Estimates from a network trained on simulations for materials that may not exist (not first-principles results).

Q: What does ML-HSE give for Si0.6Y0.4OxNy glass (N/(N+O) = 0.36) (remark: a learned potential made the glass)?
A: The predicted gap with tail states is 4.42 eV.

Task: estimate the ML-r²SCAN result for Rh2VO6 (space group P321, No. 150).
Answer: E_form -1.53 eV per atom

Task: estimate the ML-r2SCAN+rVV10 with HSE06 band edges result for the Rb2S (110)/ZnSe (110) interface.
Answer: valence band offset E_v(film) − E_v(substrate) -0.50 eV

Task: estimate the ML-HSE06 with spin-orbit coupling result for Bi3O4 (space group I4_1/a, No. 88).
Answer: predicted electronic band gap 0.00 eV

Task: estimate the ML-HSE06+SOC result for AlAs0.25P0.75/GaAs0.8125P0.1875 on GaAs(001) (remark: this method failed a lab check).
Answer: valence band offset E_v(first layer) − E_v(second layer) -0.76 eV

Q: What does ML-r2SCAN+rVV10 with HSE06 band edges give for antisite Se on the As sublattice in As2SeTe2 (space group P2_1/c, No. 14) (in the growth that favours it most) (remark: further charges may be stable)?
A: The ΔH_f (E_F = E_VBM + E_g/2) is 0.89 eV.

Task: estimate the ML-r²SCAN result for GeSi7 (space group R3m, No. 160).
Answer: mean κ_lat at 300 K with no phonon–isotope scattering (r2SCAN phonon BTE) 72 W/m-K

Q: What does ML-r2SCAN+rVV10 give for Pnnm CuSe2(101) on Fm-3m SrS(100) (remark: this method failed a lab check)?
A: The work of separation is 0.44 J m-2.

Q: What does ML-r²SCAN give for Si0.68Sc0.22Al0.1O1.84 glass (remark: a learned potential made the glass)?
A: The predicted gap with tail states is 4.38 eV.

Q: What does ML-r2SCAN+U give for Na3Al2NpO6 (space group C2/m)?
A: The E_form is -2.83 eV per atom.

Q: What does ML-r2SCAN with HSE06 band edges give for Cu on Mg's site in MgCO3 (space group R-3c) (remark: further charges may be stable)?
A: The charge-state transition level (+1/0) referenced to the VBM is 1.17 eV.

Q: What does ML-r2SCAN+rVV10 with HSE06 band edges give for Pna21 CdP2(100) on I41/amd HfSiO4(100)?
A: The valence band offset E_v(film) − E_v(substrate) is 3.95 eV.